Rough figures, taken from calculations and perturbed at random

At the approximate HSE06 level, a nearest-neighbor pair of an oxygen vacancy and a zirconium atom occupying a hafnium site in polar orthorhombic HfO2 shows a ε(0/-1) above the valence band maximum of 4.97 eV.